- In0.5Ga0.5P/ZnSe on In0.375Al0.625As(001): ML-HSE06+SOC (remark: this method failed a lab check) valence band lineup (In0.5Ga0.5P measured from ZnSe) 0.40 eV
- monoclinic C1 Cu1 Se4 in #10: ML-optB86b-vdW estimated Eg 0.00 eV
- Cd4ZnSe5 in R-3: ML-r²SCAN+rVV10 (remark: without LO-TO splitting) maximum zone-center phonon frequency (no LO-TO splitting) 217 1/cm
- Sr2Bi2O7 in Fd-3m, (110) surface: ML-r2SCAN ionization potential (IP) 5.23 eV
- hexagonal Br1 O12 P3 Pb5 in #176: ML-r2SCAN estimated Eg 3.79 eV
- Ca2Ni2In in Immm: ML-r²SCAN+rVV10 estimated Eg 0.00 eV
- a-ZrO2-SrO (26 mol% SrO, balance ZrO2): ML-r²SCAN with HSE06's shift (remark: a learned potential made the glass; this method failed a lab check) estimated Tauc gap 5.25 eV
- a-Al2O3-SiO2 (40.8 mol% Al2O3, balance SiO2): ML-r2SCAN (remark: a learned potential made the glass) per-atom formation energy -3.02 eV/atom